Ba2ZrO4 (P-1) was studied in ML-r2SCAN, where its direction-averaged coefficient of linear thermal expansion (CLTE) at 300 K equals 10.3 ppm/K.